Machine-learning estimates for possibly hypothetical materials (not simulated directly).

- ScAsTe [P4/nmm, tetragonal]: ML-r2SCAN+rVV10 Young's modulus (Y) 99 GPa